Machine-learning estimates, not calculations

[ML-r²SCAN+rVV10] Ca2SnO4 (101) covered by Na2Se (110): interfacial work of separation = 0.9 J/m^2
[ML-r²SCAN+rVV10] Al4C3 (0001) covered by CoAl (110) (remark: this method failed a lab check: work of separation): interfacial work of separation = 1.6 J/m^2
[ML-r²SCAN+rVV10] CaWO4 (001) (scheelite structure) covered by Pb (001) (remark: this method failed a lab check: a work of adhesion's change between two substrates): interfacial work of separation = 0.3 J/m^2
[ML-r²SCAN+rVV10] Pm-3m TiRe(100) on P-62m CaAgAs(10-10) (remark: this method failed a lab check: work of separation): interfacial work of separation = 3 J/m^2